ML-PBEsol predicts that bismuth tungstate (Pca2_1) has an electronic dielectric constant of 6.22.
ML-r2SCAN predicts that the interchange of one As atom and one Ba atom in As3Ba3Sr (I-43d) (charge: 0) has a site-exchange energy for two neighboring atoms of 4.08 eV.
ML-DD-r2SCANH with spin-orbit coupling predicts that Mg4SeTe3 (Pmn2_1) has a predicted E_gap of 3.88 eV.
ML-r2SCAN with hybrid band edges gives the 4H-SiC–Zn2Lu2O5 interface (remark: a learned potential made the glass; this method failed a lab check) a conduction band offset (CBO, Zn2Lu2O5 relative to 4H-SiC) of -0.91 eV.